Q: What does ML-DFT-HSE06 give for monoclinic Ba₂Ho(BO₃)₂Br (space group P2₁/m, No. 11) (remark: 4f levels left out)?
A: The predicted least direct gap is 5.91 eV.

Q: What does ML-DFT-r2SCAN give for orthorhombic Rb₂KNpO₅ (space group Immm, No. 71)?
A: The predicted least direct gap is 1.33 eV.

Task: estimate the ML-DFT-HSE06 result for cubic Rb₄AuI₃ (space group Im3̄m, No. 229).
Answer: predicted least direct gap 4.06 eV

Q: What does ML-DFT-HSE06 give for NaLiIn2O4 (space group Cm)?
A: The predicted least direct gap is 3.51 eV.